ML estimates:

When La2(CN2)3 in C2/m is calculated with ML-DFT-r2SCAN, the wavenumber of the most intense infrared band is 2130 cm^-1.
When Be2NO2F5 in No. 63 is calculated with ML-PBEsol+U, the wavenumber of the most intense infrared band is 1499 cm^-1.
When HfGeO4 in No. 13 is calculated with ML-DFT-r2SCAN, the wavenumber of the most intense infrared band is 511 cm^-1.
We ran ML-r2SCAN+U and HSE06 on KCoF3 in Cmcm and found that its wavenumber of the most intense infrared band is 362 cm^-1.
When BaYAgSe3 in No. 63 is calculated with ML-r2SCAN+rVV10 and r2SCAN, the wavenumber of the most intense infrared band is 126 cm^-1.
When RaMn2As2 in No. 139 is calculated with ML-r2SCAN+rVV10 and r2SCAN, the wavenumber of the most intense infrared band is 192 cm^-1.
When Ba3Gd4ZrAl2Si4O22 in P-3m1 is calculated with ML-DFT-r2SCAN, the wavenumber of the most intense infrared band is 826 cm^-1.
We ran ML-DFT-r2SCAN on NaScV2O7 in No. 5 and found that its wavenumber of the most intense infrared band is 768 cm^-1.
When ThSi2Se6 in No. 33 is calculated with ML-r2SCAN+rVV10 and r2SCAN, the wavenumber of the most intense infrared band is 399 cm^-1.
We ran ML-DFT-r2SCAN on MnSiCO5 in No. 187 and found that its wavenumber of the most intense infrared band is 1386 cm^-1.
When LaSeCl in No. 194 is calculated with ML-DFT-r2SCAN, the wavenumber of the most intense infrared band is 152 cm^-1.
When MgSiS3 in No. 11 is calculated with ML-r2SCAN+rVV10 and r2SCAN, the wavenumber of the most intense infrared band is 486 cm^-1.